ML-r²SCAN with HSE06 band edges gives a substitutional Co impurity at the Mg site in SrMg3SiN4 [I4_1/a] (remark: further charges may be stable) a transition level above valence band (+1/0) of 1.19 eV.

ML-HSE predicts that a substitutional Ti impurity at the B site in takedaite (Ca3(BO3)2) (remark: further charges may be stable) has a transition level above valence band (+1/0) of 3.66 eV.

ML-r²SCAN with HSE06 band edges gives a substitutional Ce impurity at the Si site in TlGaSi2O6 [P-1] (remark: further charges may be stable) a transition level above valence band (+1/0) of 1.04 eV.

ML-r²SCAN with HSE06 band edges predicts that a substitutional Mo impurity at the vanadium site in YVO4 [I4_1/a] (remark: further charges may be stable) has a transition level above valence band (+1/0) of 3.49 eV.

ML-r²SCAN with HSE06 band edges gives F on O's site in Ca3GeO [Pm-3m] (remark: further charges may be stable) a transition level above valence band (+1/0) of 0.42 eV.

ML-DD-RSH-CAM gives a S vacancy defect in Tl3AsS3 [R3m] (remark: further charges may be stable) a transition level above valence band (+1/0) of 0.99 eV.

ML-HSE gives Fe on Zn's site in Zn2Sn2As3P [C2] (remark: further charges may be stable) a transition level above valence band (+1/0) of 0.10 eV.

ML-r²SCAN with HSE06 band edges predicts that the O self-interstitial in Sr2PoO [P4/nmm] (remark: further charges may be stable) has a transition level above valence band (+1/0) of 0.13 eV.

ML-HSE gives Tm on Rb's site in Rb3AlAs2 [P-1] (remark: further charges may be stable; 4f levels left out) a transition level above valence band (+1/0) of 0.84 eV.

ML-HSE predicts that a substitutional F impurity at the Te site in Cd4TeSeS2 [I-42m] (remark: further charges may be stable) has a transition level above valence band (+1/0) of 1.60 eV.

ML-r²SCAN with HSE06 band edges predicts that a Se vacancy defect in Y4Si2O7Se3 [I4_1/amd] (remark: further charges may be stable) has a transition level above valence band (+1/0) of 2.95 eV.

ML-HSE predicts that a Sb vacancy defect in AgLi2SbS4 [I-42m] (remark: further charges may be stable) has a transition level above valence band (+1/0) of 1.48 eV.

ML-HSE predicts that an O vacancy defect in MgSe2O5 [Pbcn] (remark: further charges may be stable) has a transition level above valence band (+1/0) of 1.61 eV.

ML-r²SCAN+rVV10 with HSE06 band edges predicts that a substitutional Co impurity at the Mg site in MgCd2S3 [Cc] (remark: further charges may be stable) has a transition level above valence band (+1/0) of 0.43 eV.

ML-r²SCAN with HSE06 band edges gives V on P's site in AuPO4 [C2/c] (remark: further charges may be stable) a transition level above valence band (+1/0) of 0.46 eV.

ML-DD-RSH-CAM gives a Zn antisite on the Te site in MgZnTe2 [R3m] (remark: further charges may be stable) a transition level above valence band (+1/0) of 1.56 eV.

ML-r²SCAN+rVV10 with HSE06 band edges predicts that Tb on Cd's site in MgCd4Te5 [I-4m2] (remark: further charges may be stable; 4f levels left out) has a transition level above valence band (+1/0) of 1.85 eV.

ML-r²SCAN with HSE06 band edges predicts that a Mo vacancy defect in SrMoO4 [I4_1/a] (remark: further charges may be stable) has a transition level above valence band (+1/0) of 2.59 eV.

ML-r²SCAN with HSE06 band edges gives H at an interstitial site in BaCuSeF [P4/nmm] (remark: further charges may be stable) a transition level above valence band (+1/0) of 0.93 eV.

ML-HSE predicts that a substitutional F impurity at the Se site in TeSe5 [C2] (remark: further charges may be stable) has a transition level above valence band (+1/0) of 0.43 eV.

ML-r²SCAN with HSE06 band edges gives a substitutional Ba impurity at the Ag site in AgCd2AlO4 [I-42m] (remark: further charges may be stable) a transition level above valence band (+1/0) of 1.32 eV.

ML-r²SCAN with HSE06 band edges gives a substitutional S impurity at the N site in YZn3N3 [P6_3/mmc] (remark: further charges may be stable) a transition level above valence band (+1/0) of 1.89 eV.

ML-HSE predicts that an As vacancy defect in Ba3(BO3)As [P6_3/mmc] (remark: further charges may be stable) has a transition level above valence band (+1/0) of 2.20 eV.

ML-r²SCAN with HSE06 band edges predicts that Hf on Na's site in CsNaHfTe3 [C2/c] (remark: further charges may be stable) has a transition level above valence band (+1/0) of 1.60 eV.